These calculated values have been blurred a little, so none is exact.

For a system consisting of In substituting for Al or Ga at the Al0.5Ga0.5As/GaAs(001) interface (areal density 1.56 × 10¹⁴ cm⁻²), the approximate hybrid DFT (HSE06) impurity segregation energy (interface minus bulk GaAs) is about -0.06 eV.
When a defect pair of a beryllium-on-boron substitution and an oxygen-on-nitrogen substitution in hexagonal boron nitride (remark: at or just beyond a band edge in HSE06) is treated with approximate DFT (r2SCAN), the (0/-) charge transition level above the VBM is about 5.04 eV.
This section concerns a defect pair of a boron-on-gallium substitution and a magnesium-on-gallium substitution in gallium arsenide, whose association energy (neutral defects, positive if bound) in approximate hybrid DFT (HSE06) is 0.06 eV.
Density functional theory with approximate DFT (r2SCAN) puts the migration barrier in all three dimensions for diffusion of interstitial tantalum in tetragonal strontium titanate (5+ charge state) at 4.2 eV.
Our approximate r²SCAN+rVV10 with HSE06 band edges estimate of the band offset CBM(film) − CBM(substrate) for tetragonal TeO2(110)/trigonal La2O3(0001) is about -0.94 eV.
For a system consisting of a boron-on-beryllium substitution in α-beryllium oxide, the approximate PBE0 (+/-) charge transition level above the VBM is about 7.83 eV.
Going by approximate DFT (r2SCAN), the maximum saddle-point energy of jumps in which the solute moves for diffusion of oxygen-site sulfur via oxygen vacancies in rutile germanium dioxide (neutral charge state) should be about 1.29 eV.
The approximate DFT (r2SCAN) upper-bound migration barrier for 3D percolation for diffusion of interstitial nitrogen in tetragonal tin monoxide (1- charge state) (remark: In r2SCAN a form with the displaced host atom further from the guest, or the host further rearranged, lies up to 0.5 eV below the lowest compact form) is 2.35 eV.
At the approximate r²SCAN+rVV10 level, the work of separation for monoclinic CoGe(110) on a delafossite PtCoO2(11-20) substrate is 2.28 J/m2.
Q: What is the approximate DFT (r2SCAN) E_seg (from bulk Si) for an interstitial bromine impurity at the film-substrate interface of Si0.75Ge0.25 on Si(001) (areal density 1.69 × 10¹⁴ cm⁻²) (remark: the alloy is an ordered stand-in)? A: about -0.25 eV.
The approximate r²SCAN+rVV10 with HSE06 band edges data give the band offset CBM(film) − CBM(substrate) for zircon-type HfSiO4(100)/hexagonal CdS(10-10) as about 2.5 eV.
If you need the E_seg (from bulk Ge) for N_Ge or N_Si at the Ge/Si(001) interface (areal density 1.69 × 10¹⁴ cm⁻²) (remark: another sort of site lies lower), approximate hybrid DFT (HSE06) gives about -0.45 eV.
